Rough figures, taken from calculations and perturbed at random

| Crystal | Space group | Case | Method | Remark | Result |
|---|---|---|---|---|---|
| polar orthorhombic hafnium oxide | Pca2_1 | Al-vacancy pair (AlHf–VO) | approximate HSE | - | acceptor ionization energy (-/0) 4.16 eV |
| alpha-Al2O3 | R-3c | interstitial O | approximate HSE | - | donor ionization energy (0/+) 6.81 eV |
| c-silicon | - | substitutional Pd dopant (PdSi) | approximate HSE | - | charge-state transition level (-/0) under the CBM 0.43 eV |
| monoclinic zirconia | - | Mg-vacancy pair (MgZr–VO) | approximate HSE | - | acceptor ionization energy (-/0) 4.21 eV |
| wurtzite gallium nitride | - | C-Fe pair (CN–FeGa) | approximate HSE | C_N–Fe_Ga(+3) has rearranged away from the named sites | charge-state transition level (0/3+) under the CBM 2.48 eV |